According to ML-r²SCAN, Zr₂RuCuGa₄ in Immm, No. 71 has a real part of the relative permittivity at 633 nm of 4.2.
According to ML-r²SCAN, Mg8PdBi2 in C2/m has a real part of the relative permittivity at 633 nm of -4.4.
According to ML-r²SCAN, HfZr₇Ni₃₂Mo₇Au in P4̄3m, No. 215 has a real part of the relative permittivity at 633 nm of -3.2.
At the ML-r²SCAN level, Ba₂Pt₅Zn₄ in Fmmm, No. 69 shows a real part of the relative permittivity at 633 nm of -3.3.
At the ML-r²SCAN level, SrRuFe₆ in P4/mmm, No. 123 shows a real part of the relative permittivity at 633 nm of -2.8.
At the ML-r²SCAN level, La3Pd4Ni4 in Pmm2 shows a real part of the relative permittivity at 633 nm of -0.1.
At the ML-r²SCAN level, Ti₂SnSe₃ in Imm2, No. 44 shows a real part of the relative permittivity at 633 nm of 4.8.
According to ML-r²SCAN, FeCo₃ in P4/mmm, No. 123 has a real part of the relative permittivity at 633 nm of -5.0.
At the ML-r²SCAN level, Mg₁₄BeSi in Amm2, No. 38 shows a real part of the relative permittivity at 633 nm of -32.4.
At the ML-r²SCAN level, CaZnP2 in P2/m shows a real part of the relative permittivity at 633 nm of 10.5.
According to ML-r²SCAN, CaUAl4 in Cmcm has a real part of the relative permittivity at 633 nm of -2.1.
According to ML-r²SCAN, Dy2LiO2 in P2/m has a real part of the relative permittivity at 633 nm of -0.7.